Machine-learning estimates, not calculations

estimated r2SCAN+rVV10 run on Fm-3m Ca (111)/P-3m1 Zr5Te6 (10-10) junction finished: work of interfacial separation = 1.47 J/m^2
estimated r2SCAN+rVV10 run on Y (0001) in contact with Ta-terminated ε-TaN-type TaN (0001) (remark: this method has passed no lab check, and failed one on pairs that react) finished: work of separation (WoS) = 4.13 J/m^2
estimated r2SCAN+rVV10 run on I4/mmm BaO2(110) on F-43m AlSb(111)B finished: work of interfacial separation = 1.29 J/m^2
estimated r2SCAN+rVV10 run on P6/mmm HfB2 (0001)/I4/mcm Mo2B (001) junction finished: work of interfacial separation = 6.01 J/m^2
estimated r2SCAN+rVV10 run on Rh (111) in contact with TaSi2 (11−21) (remark: this method has passed no lab check, and failed one on pairs that react) finished: work of separation (WoS) = 5.28 J/m^2
estimated r2SCAN+rVV10 run on P-6m2 ZrTe(10-11) on Cmc21 Mg2PN3(100) (remark: this method failed a lab check: work of separation) finished: work of interfacial separation = 1.5 J/m^2
estimated r2SCAN+rVV10 run on Pm-3m YbIn(110) on P21/c ZnAs2(100) (remark: this method failed a lab check: work of separation) finished: work of interfacial separation = 1.34 J/m^2
estimated r2SCAN+rVV10 run on P63/m LaBr3 (10-10)/F-43m InSb (111)A junction finished: work of interfacial separation = 0.32 J/m^2
estimated r2SCAN+rVV10 run on P21/m HfSe3 (001)/Fm-3m CaF2 (110) junction finished: work of interfacial separation = 0.31 J/m^2
estimated r2SCAN+rVV10 run on Fm-3m Pt (100)/I4/mmm NbPd3 (001) junction finished: work of interfacial separation = 6.7 J/m^2
estimated r2SCAN+rVV10 run on Cu (001) in contact with CaMoO4 (112) (remark: this method failed a lab check: a work of adhesion's change between two substrates) finished: work of separation (WoS) = 0.76 J/m^2
estimated r2SCAN+rVV10 run on P-62m Pd2Si (10-10)/Immm CsS (011) junction (remark: this method failed a lab check: work of separation) finished: work of interfacial separation = 0.57 J/m^2
estimated r2SCAN+rVV10 run on P4/nmm ZrSiS (001)/P4/nmm ThOS (001) junction (remark: this method failed a lab check: work of separation) finished: work of interfacial separation = 0.32 J/m^2
estimated r2SCAN+rVV10 run on R-3m CuFeO2 (01-12)/Pm-3m PbTiO3 (100) junction finished: work of interfacial separation = 0.97 J/m^2
estimated r2SCAN+rVV10 run on P-62m Pd2Si (0001)/I41/amd Sn (110) junction finished: work of interfacial separation = 2.14 J/m^2
estimated r2SCAN+rVV10 run on P63/mcm Zr5Si3(10-10) on P21/c Pb2O3(100) (remark: this method failed a lab check: work of separation) finished: work of interfacial separation = 3.91 J/m^2
estimated r2SCAN+rVV10 run on I4/mmm WSi2(101) on P63/mmc Os(10-10) finished: work of interfacial separation = 5.22 J/m^2
estimated r2SCAN+rVV10 run on I4/mmm WSi2(001) on Pbam Y4C5(110) finished: work of interfacial separation = 2.6 J/m^2
estimated r2SCAN+rVV10 run on F-43m ZnS (111)B/P-3m1 HfSe2 (0001) junction finished: work of interfacial separation = 0.33 J/m^2
estimated r2SCAN+rVV10 run on P63/mmc Ta2AlC(0001) on P6/mmm ZrB2(0001) finished: work of interfacial separation = 7.99 J/m^2
estimated r2SCAN+rVV10 run on P63/m Nb3S4 (10-10)/Fm-3m ErSb (100) junction finished: work of interfacial separation = 1.25 J/m^2
estimated r2SCAN+rVV10 run on P63/mmc Ru (10-10)/Fm-3m Au (110) junction finished: work of interfacial separation = 3.27 J/m^2
estimated r2SCAN+rVV10 run on P4/mmm TiAl (101)/R-3m KNdS2 (10-11) junction (remark: this method failed a lab check: work of separation) finished: work of interfacial separation = 1.03 J/m^2
estimated r2SCAN+rVV10 run on Fm-3m Ir2P (110)/Pm-3m ThRh3 (111) junction finished: work of interfacial separation = 3.79 J/m^2
estimated r2SCAN+rVV10 run on In (101) in contact with Ca-terminated CaTiO3 (010) (remark: this method failed a lab check: a work of adhesion's change between two substrates) finished: work of separation (WoS) = 0.56 J/m^2
estimated r2SCAN+rVV10 run on Fd-3m MgCu2 (111)/F-43m AlSb (111)B junction (remark: this method failed a lab check: work of separation) finished: work of interfacial separation = 1.9 J/m^2
estimated r2SCAN+rVV10 run on Re (0001) in contact with InTaO4 (−111) (remark: this method failed a lab check: a work of adhesion's change between two substrates) finished: work of separation (WoS) = 1.54 J/m^2
estimated r2SCAN+rVV10 run on Cmcm CaPtO3 (110)/P42/nmc ZrO2 (001) junction finished: work of interfacial separation = 1.91 J/m^2
estimated r2SCAN+rVV10 run on R-3m NiBr2(0001) on P63mc ZnO(0001)B finished: work of interfacial separation = 0.47 J/m^2
estimated r2SCAN+rVV10 run on Pm-3m YPd3 (110)/Pnma LaScO3 (100) junction (remark: this method failed a lab check: work of separation) finished: work of interfacial separation = 2.03 J/m^2
estimated r2SCAN+rVV10 run on C2/m TaAs2 (20-1)/Pbam Ti9Se2 (010) junction finished: work of interfacial separation = 2.38 J/m^2
estimated r2SCAN+rVV10 run on Fe(110) on CeO2(110) (fluorite structure) (remark: this method failed a lab check: a work of adhesion's change between two substrates) finished: work of separation (WoS) = 1.88 J/m^2